According to ML-HSE06 hybrid DFT, Ba2La2Te8PdAu (P-1) has a predicted band-gap energy of 0.0 eV.

At the ML-r2SCAN meta-GGA level, Ir<sub>2</sub>Ga<sub>2</sub>Ge (P-3m1) shows a Drude plasma frequency of 5.9 eV.

According to ML-r2SCAN meta-GGA, amorphous SiO<sub>2</sub>/HfO<sub>2</sub> with a mixed-oxide dipole layer (75% Ca, 25% Ra) (remark: a learned potential made the glass; this method failed a lab check; the HfO2 is largely crystalline) has a threshold voltage shift ΔV<sub>th</sub> of -0.99 V.

At the ML-r2SCAN+rVV10 with HSE06 band edges level, P42/mnm ZnF2(110) on F-43m AlSb(100) shows a band offset VBM(film) − VBM(substrate) of -4.9 eV.